Properties predicted by machine learning for materials that may not exist (not calculations).

Compound & Theory & Remark & Schottky barrier height for electrons [eV] \\
\hline
monolayer ZrSe2 on Ni(111) & ML-r2SCAN+rVV10 with HSE06 band edges & this method failed a lab check & 0.30 \\